Machine-learning estimates for materials that may not exist:

We ran ML-r2SCAN+rVV10 with HSE06 band edges on La on Cd's site in Cd7ZnTe8 in F-43m (in the growth that favours it most) (remark: further charges may be stable) and found that its energy of defect formation with the Fermi level at the gap centre is 1.25 eV. When P on S's site in Sc4Si2O7S3 in I41/amd (in the growth that favours it most) is calculated with ML-r2SCAN with HSE06 band edges (remark: further charges may be stable), the energy of defect formation with the Fermi level at the gap centre is 2.21 eV. We ran ML-r2SCAN with HSE06 band edges on Gd-site Zr (Zr_Gd) in gadolinium gallium molybdenum oxide (GdGaMo3O12) in Cc, no. 9 (in the growth that favours it most) (remark: further charges may be stable) and found that its energy of defect formation with the Fermi level at the gap centre is 0.18 eV. We ran ML-r2SCAN with HSE06 band edges on Bi-site Pb (Pb_Bi) in BaBiBS4 in C2/m, no. 12 (in the growth that favours it most) (remark: further charges may be stable) and found that its energy of defect formation with the Fermi level at the gap centre is 0.02 eV. When F on O's site in CuScO2 in R-3m (in the growth that favours it most) is calculated with ML-r2SCAN with HSE06 band edges (remark: further charges may be stable), the energy of defect formation with the Fermi level at the gap centre is 2.14 eV. When Li on Ca's site in CaIn2S4 in Cccm (in the growth that favours it most) is calculated with ML-r2SCAN with HSE06 band edges (remark: further charges may be stable), the energy of defect formation with the Fermi level at the gap centre is 0.73 eV. We ran ML-r2SCAN+rVV10 with HSE06 band edges on Ca-site La (La_Ca) in calcium selenide (CaSe) in Fm-3m, no. 225 (in the growth that favours it most) (remark: further charges may be stable) and found that its energy of defect formation with the Fermi level at the gap centre is -0.69 eV. When a Sc-on-Sr antisite defect (Sc_Sr) in SrAgScSe2S in Cmcm, no. 63 (in the growth that favours it most) is calculated with ML-r2SCAN+rVV10 with HSE06 band edges (remark: further charges may be stable), the energy of defect formation with the Fermi level at the gap centre is 1.61 eV. We ran ML-r2SCAN with HSE06 band edges on Zr-site Ge (Ge_Zr) in Zr2WO4(PO4)2 in Pbcn, no. 60 (in the growth that favours it most) (remark: further charges may be stable) and found that its energy of defect formation with the Fermi level at the gap centre is 1.05 eV. When Li on Sr's site in Sr2CoTaO6 in Fm-3m (in the growth that favours it most) is calculated with ML-r2SCAN with HSE06 band edges (remark: further charges may be stable), the energy of defect formation with the Fermi level at the gap centre is 1.69 eV. When interstitial S in HgS in Immm (in the growth that favours it most) is calculated with ML-r2SCAN with HSE06 band edges (remark: further charges may be stable), the energy of defect formation with the Fermi level at the gap centre is 0.98 eV. When Li on Hg's site in HgCd2O3 in R-3m is calculated with an ML model of the study of a defect (r2SCAN, against HSE06's band edges) (remark: further charges may be stable), the energy of formation of the defect with the Fermi energy at the gap centre, in the growth limit that favours it is 2.07 eV. When H in an interstitial position (H_i) in β-SiB3 (in the growth that favours it most) is calculated with ML-r2SCAN with HSE06 band edges (remark: further charges may be stable), the energy of defect formation with the Fermi level at the gap centre is 1.30 eV. When Sr-site Na (Na_Sr) in SrCN2 in R-3m, no. 166 (in the growth that favours it most) is calculated with ML-r2SCAN with HSE06 band edges (remark: further charges may be stable), the energy of defect formation with the Fermi level at the gap centre is 1.33 eV. When P on S's site in FeSbS in P21/c (in the growth that favours it most) is calculated with ML-r2SCAN with HSE06 band edges (remark: further charges may be stable), the energy of defect formation with the Fermi level at the gap centre is 0.36 eV. We ran ML-r2SCAN with HSE06 band edges on P-site As (As_P) in GaSiP3 in Pnma, no. 62 (in the growth that favours it most) (remark: further charges may be stable) and found that its energy of defect formation with the Fermi level at the gap centre is 0.17 eV.